Crystal & Space group & System & Functional & Remark & Result \\
\hline
Ag2SO4 & Fddd, orthorhombic & N replacing O & ML-r2SCAN with HSE06 band edges & further charges may be stable & transition level ε(0/−) measured from the VBM 1.54 eV \\
Na3BN2 & P21/c, monoclinic & N self-interstitial & ML-r2SCAN with HSE06 band edges & further charges may be stable & transition level ε(0/−) measured from the VBM 2.08 eV \\
Ba5Co2Pd2Pt4 & R-3m, rhombohedral & (0001) surface plane & ML-r2SCAN+rVV10 & - & vacuum work function 2.14 eV \\
Ba2LaAg5O6 & C2/m, monoclinic & (010) surface plane, from the bulk band edges & ML-HSE06 & - & ionization potential (IP) 4.78 eV \\
ZnFe7NiO12 & Cm & - & ML-HSE06 & - & estimated band gap 0.88 eV \\
Pm20Sc9Ga3O48 & R-3m & - & ML-HSE06+D3 & without LO-TO splitting & highest-frequency Γ mode without LO–TO splitting 731 cm⁻¹ \\
VUC2 & P4/mmm, tetragonal & - & ML-PBEsol+SOC & - & electron-phonon resistivity at 300 K 37.5 μΩ-cm \\
film of Co3Ga on a-ZrO2, interfacial oxygen 7 nm⁻² & - & - & ML-r²SCAN & a learned potential made the glass; this method failed a lab check & effective work function (EWF) 4.98 eV \\
Fe2SiC3 & Cmc21, orthorhombic & (310) surface plane & ML-r²SCAN & - & E_surf 1.71 J/m² \\
NiB/c-BN(001) & - & - & ML-r²SCAN & - & interfacial energy per unit area (γ_int) 3.86 J/m² \\
Sr3Zn2Sn3 & Cmcm, orthorhombic & - & ML-r²SCAN & - & heat of formation -0.60 eV atom⁻¹ \\
Al3ZnIn2SiN7 & P1 & - & ML-r²SCAN & - & rigidity modulus 100 GPa \\
Rb2KSbCl6 & P-1, triclinic & - & ML-r2SCAN+rVV10 & - & estimated band gap 3.57 eV \\
YZnMg & P63/mmc, hexagonal & (10-14) surface plane & ML-GGA-PBEsol & - & E_surf 1.11 J/m² \\
Ge0.52Te0.23Si0.16Al0.09O1.96 glass & - & - & ML-r²SCAN & a learned potential made the glass & static relative permittivity εr 7.8 \\
AgNi2VSe4 & P-42m, tetragonal & - & ML-r2SCAN+rVV10 & - & bulk modulus K 34.3 GPa \\
TaN(110)/1L α-In2Se3 (tetrahedral In down) junction & - & - & ML-r2SCAN+rVV10 with HSE06 band edges & this method failed a lab check & electron Schottky barrier 0.47 eV \\
H5C4N2O & R-3m & - & ML-r2SCAN+rVV10 & - & estimated band gap 3.24 eV \\
Ge0.11P0.03Te0.05Se0.81 glass & - & - & ML-r²SCAN & a learned potential made the glass & static relative permittivity εr 9.3 \\
Sb2TeSe2 (2L) & - & - & ML-r2SCAN+rVV10 & this method failed a lab check & interlayer separation energy 0.311 J/m² \\
Sr5Si4 & Pnma, orthorhombic & neutral Si vacancy defect, Si-rich & ML-r²SCAN & - & defect formation enthalpy ΔHf 1.67 eV \\
Bi7Sb21TeSe47 & P-1, triclinic & - & ML-r2SCAN and r2SCAN+rVV10 & - & high-frequency relative permittivity 14.9 \\
scandium silicon oxynitride glass (Si/(Sc+Si) = 0.48, N/(N+O) = 0.12) & - & - & ML-r2SCAN+rVV10 & a learned potential made the glass & energy of formation from the elements -3.13 eV atom⁻¹ \\
InSe & P63/mmc, hexagonal & Br replacing Se, in the growth that favours it most & ML-r2SCAN+rVV10 with HSE06 band edges & further charges may be stable & formation energy (EF = Eg/2) 0.51 eV \\